Q: What does ML-r²SCAN+rVV10 give for TiN(110)/GaS monolayer?
A: The unrelaxed work of separation is 1.87 J/m².

Q: What does ML-r²SCAN+rVV10 give for Cu(100)/arsenene monolayer?
A: The unrelaxed work of separation is 1.23 J/m².

Task: estimate the ML-r²SCAN+rVV10 result for PtTe/PtS₂ monolayer.
Answer: unrelaxed work of separation 0.34 J/m²

Task: estimate the ML-r²SCAN+rVV10 result for WSi₂(110)/TiS₃ monolayer.
Answer: unrelaxed work of separation 1.90 J/m²

Q: What does ML-r²SCAN+rVV10 give for PtTe₂/BiOBr monolayer?
A: The unrelaxed work of separation is 0.22 J/m².

Task: estimate the ML-r²SCAN+rVV10 result for Fe(110)/BiOCl monolayer.
Answer: unrelaxed work of separation 0.65 J/m²

Task: estimate the ML-r²SCAN+rVV10 result for monolayer WSSe (Se side down) on Al(110).
Answer: unrelaxed work of separation 0.48 J/m²

Q: What does ML-r²SCAN+rVV10 give for monolayer GeSe on Mo(110)?
A: The unrelaxed work of separation is 4.15 J/m².

Task: estimate the ML-r²SCAN+rVV10 result for Pt(111)/Bi₂Te₃ monolayer.
Answer: unrelaxed work of separation 1.65 J/m²

Task: estimate the ML-r²SCAN+rVV10 result for TaS₂/MoTe₂ monolayer.
Answer: unrelaxed work of separation 0.36 J/m²

Task: estimate the ML-r²SCAN+rVV10 result for TiN(100)/MoSSe monolayer (S side down).
Answer: unrelaxed work of separation 0.82 J/m²

Task: estimate the ML-r²SCAN+rVV10 result for monolayer BiOBr on TaS2.
Answer: unrelaxed work of separation 0.23 J/m²

Task: estimate the ML-r²SCAN+rVV10 result for monolayer α-In2Se3 (octahedral In down) on CoSi2(111).
Answer: unrelaxed work of separation 1.21 J/m²

Task: estimate the ML-r²SCAN+rVV10 result for monolayer WS2 on Ag(110).
Answer: unrelaxed work of separation 0.70 J/m²

Q: What does ML-r²SCAN+rVV10 give for Al(110)/MoTe₂ monolayer?
A: The unrelaxed work of separation is 0.58 J/m².

Task: estimate the ML-r²SCAN+rVV10 result for Nb(110)/PbI₂ monolayer.
Answer: unrelaxed work of separation 2.29 J/m²